To the reader: each result here is what a machine-learned model estimates the named functional would give, not a calculation or measurement. Some random noise has been added.

The entry for the V(110)/Y2O3(110) boundary decorated with 1.0e15 atoms/cm² of magnesium (remark: not checked against measurements) records the ML-r²SCAN relaxed separation work (lower of the values for leaving the impurity on the film or on the substrate) as about 1.0 J m⁻².
ML-r²SCAN relaxed film-substrate work of separation for an overlayer of Re(0001) on MoC(10-10) with 1.2e15 atoms/cm² of nitrogen at the buried interface (remark: not checked against measurements): 2.1 J m⁻².
ML-r²SCAN interfacial work of separation (both surfaces relaxed, impurity retained by the one that binds it more strongly) for Cr(110)/baddeleyite-type HfO2(111) with 1/4 ML of carbon between film and substrate (remark: not checked against measurements): 1.2 J m⁻².
Entry for Tl(0001)/ZrC(001) with 13.2 atoms of nitrogen per square nanometre between film and substrate (remark: this method has passed no lab check, and failed one on pairs that react): ML-r2SCAN+rVV10 relaxed film-substrate work of separation = 0.88 J m⁻².
The ML-r2SCAN+rVV10 value of the film-substrate work of separation (including relaxation, with the impurity remaining on the surface where it is more stable) for SrF2(111) covered first with nitrogen at 7.0 atoms per nm² and then with Au(111) (remark: this method failed a lab check: a work of adhesion's change between two substrates) is 0.3 J m⁻².
In the ML-r2SCAN+rVV10 description of Ti(0001) on ZnF2(100) with 5.5e14 atoms/cm² of sulfur where the two meet (remark: this method has passed no lab check, and failed one on pairs that react), the relaxed adhesion energy (work per area to split the interface, minimized over which surface keeps the impurity) is 2.1 J m⁻².
The entry for the Co(0001)/rutile-type TiO2(101) interface after the addition of hydrogen at an areal density of 13.3 nm^-2 (remark: not checked against measurements) records the ML-r²SCAN work of separation as 0.1 J m⁻².
We report the ML-r2SCAN+rVV10 interfacial work of separation for Cu(111) on RhSi(001) with 3/4 ML of sulfur trapped beneath the film (remark: this method has passed no lab check, and failed one on pairs that react) as 1.43 J m⁻².
For a system consisting of the interface between Au(001) and VB(111) containing 5.7e14 hydrogen atoms per square centimetre (remark: this method has passed no lab check, and failed one on pairs that react), the ML-r2SCAN+rVV10 work of separation after relaxation is 2.15 J m⁻².
ML-r2SCAN+rVV10 relaxed work of adhesion for a film of Rh(001) on AlF3(10-10) with 7.5e14 nitrogen atoms per square centimetre at the interface (remark: this method failed a lab check: a work of adhesion's change between two substrates): 0.3 J m⁻².
The predicted relaxed separation energy per unit area for the interface between Sb(0001) and β-gallia-type Al2O3(100) containing 2.0 atoms/nm² of chlorine (remark: not checked against measurements), using ML-r²SCAN, is 0.17 J m⁻².
ML-r²SCAN | a layer of CuAu(101) on a substrate of MoO2(-101) with 6.5e14 nitrogen atoms per square centimetre sandwiched between them (remark: not checked against measurements) | relaxed work of separation | about 0.4 J m⁻²
The value we adopt for the ML-r²SCAN impurity-modified work of separation of an overlayer of Sr(111) on C-terminated WC(0001) with 2.6 atoms of hydrogen per square nanometre at the buried interface (remark: not checked against measurements) is 3.4 J m⁻².
For reference, the ML-r²SCAN relaxed separation work (lower of the values for leaving the impurity on the film or on the substrate) for an interface holding zirconium at 2.9 atoms per nm² between Sb(0001) and Ti-terminated Ti2SnC(0001) (remark: not checked against measurements) is 3.07 J m⁻².
Based on ML-r²SCAN, the relaxed separation work (lower of the values for leaving the impurity on the film or on the substrate) for Nb(110) deposited over 3/4 ML of carbon on YF3(010) (remark: not checked against measurements) is estimated at 0.27 J m⁻².
The ML-r2SCAN+rVV10 data give the separation energy per unit area (after relaxation, impurity kept on the side that minimizes the energy) for a film of Re(0001) on baddeleyite-type ZrO2(-111) with an amount of fluorine equivalent to 1/2 ML at the interface (remark: this method failed a lab check: a work of adhesion's change between two substrates) as 1.79 J m⁻².
At the ML-r²SCAN level, the impurity-modified work of separation for an overlayer of Au(001) on β-gallia-type Ga2O3(010) with boron at a coverage of 0.25 ML at the buried interface (remark: not checked against measurements) is 0.93 J m⁻².
